Machine-learning estimates, not calculations

Q: What does surrogate HSE06 give for Sn on C's site next to a vacancy of Si in 4H-SiC (P63mc) (remark: shallow levels aren't counted)?
A: The (2+/1+) level relative to the valence band maximum is 0.52 eV.

Q: What does estimated HSE06 give for the germanium–phosphorus complex (Ge_Be–P_O) in wurtzite BeO (P6₃mc) (remark: shallow levels aren't counted)?
A: The (1+/1-) level relative to the valence band maximum is 6.14 eV.

Q: What does estimated HSE06 give for the cadmium–nitrogen complex (Cd_Mg–N_O) in magnesium oxide MgO (remark: shallow levels aren't counted)?
A: The (3+/2+) level relative to the valence band maximum is 0.38 eV.

Q: What does estimated HSE06 give for Li on Hf's site next to interstitial N in monoclinic HfO2 (P21/c) (remark: shallow levels aren't counted)?
A: The (1-/2-) level relative to the valence band maximum is 3 eV.

Task: estimate the estimated HSE06 result for the beryllium–vacancy complex (Be_Si–V_Hf) in zircon-type HfSiO₄ (remark: shallow levels aren't counted).
Answer: (2+/1+) level relative to the valence band maximum 0.58 eV

Task: estimate the estimated HSE06 result for Re on Al's site next to interstitial Na in theta-Al2O3 (C2/m) (remark: shallow levels aren't counted).
Answer: (1+/0) level relative to the valence band maximum 4.73 eV

Q: What does ML-HSE06 give for the arsenic–carbon complex (As_Zr–C_O) in zircon (ZrSiO₄) (remark: shallow levels aren't counted)?
A: The (5+/3+) level relative to the valence band maximum is 1.76 eV.

Task: estimate the ML-estimated HSE06 result for the carbon–hydrogen complex (C_O–Hᵢ) in rutile SnO₂ (P4₂/mnm) (remark: shallow levels aren't counted).
Answer: (5+/3+) level relative to the valence band maximum 0.97 eV

Q: What does ML-predicted HSE06 give for the rhenium–tantalum complex (Re_Hf–Ta_Hf) in monoclinic hafnium zirconium oxide HfZrO₄ (Pc) (an ordered alloy) (remark: shallow levels aren't counted)?
A: The (3+/2+) level relative to the valence band maximum is 2.54 eV.

Task: estimate the estimated HSE06 result for C on Y's site next to Hf on Y's site in cubic Y2O3 (Ia-3) (remark: shallow levels aren't counted).
Answer: (0/2-) level relative to the valence band maximum 4.4 eV

Q: What does surrogate HSE06 give for the hafnium–sodium complex (Hf_B–Na_B) in c-BN (remark: shallow levels aren't counted)?
A: The (0/1-) level relative to the valence band maximum is 1.67 eV.

Task: estimate the ML-HSE06 result for the complex formed by an interstitial fluorine atom and an interstitial vanadium atom in bixbyite In₂O₃ (remark: shallow levels aren't counted).
Answer: (2+/1+) level relative to the valence band maximum 2.33 eV